Machine-learning estimates (not calculations)

1. ZnTe(001)–YS interface: ML-DFT-r2SCAN interface energy -0.24 J/m²
2. triclinic ordered Ga₁.₅Al₀.₅O₃ (P1̄), Mg substituting for Ga (MgGa): ML-DFT-HSE06 (remark: further charges may be stable) transition level above valence band (+1/0) 0.19 eV
3. Ga4Ge3O12 (C2/m), (010) surface, from the bulk band edges: ML-DFT-HSE06 ionization potential 8.49 eV
4. β-Ga₂O₃(100)–ScPt interface: ML-DFT-r2SCAN interface energy -3.23 J/m²